Crystal & Space group & Method & Room-temperature resistivity [micro-ohm cm] \\
\hline
MnMo$_{2}$Pt$_{5}$ & No. 139 & ML-GGA-PBEsol & 23.1 \\
Cu$_{4}$NaSe$_{4}$ & No. 29 & ML-r²SCAN & 51 \\
O$_{43}$Sc$_{6}$TaV$_{13}$ & No. 123 & ML-PBEsol+SOC & 86 \\
B$_{2}$FeTa$_{2}$ & No. 166 & ML-r²SCAN & 26.9 \\
Au$_{4}$Ba$_{3}$Cu$_{12}$La$_{4}$Sr$_{9}$ & No. 6 & ML-r²SCAN & 83 \\
YAl5SiAgAu4 & C2 & ML-r²SCAN & 17.0 \\
Co$_{3}$Ge$_{2}$Sn & No. 191 & ML-r²SCAN & 8.9 \\
Ni$_{19}$Pd$_{2}$Rh$_{5}$W$_{3}$ & No. 174 & ML-r²SCAN & 38.1 \\
Y2Ni3Sn5 & Cmc21 & ML-r²SCAN & 43.9 \\
PdZn$_{7}$ & No. 225 & ML-GGA-PBEsol & 6.2 \\
Cd$_{2}$CuHf & No. 139 & ML-r²SCAN & 14.4 \\
Fe3Ni3RuW & P-4m2 & ML-r²SCAN & 31.1 \\
AlH$_{2}$ & No. 225 & ML-r²SCAN & 10.3 \\
BHf$_{5}$N$_{4}$ & No. 166 & ML-GGA-PBEsol & 22.1 \\
Ca2TaIr2 & Amm2 & ML-PBEsol+SOC & 45.5 \\
Ru$_{3}$TbZr$_{2}$ & No. 123 & ML-r²SCAN & 5.4 \\